Properties predicted by machine learning for possibly hypothetical materials (not first-principles results):

CdSb2F12 (P-1), interstitial fluorine by ML-HSE06 (remark: further charges may be stable) -> transition level below conduction band (+1/0) 5.01 eV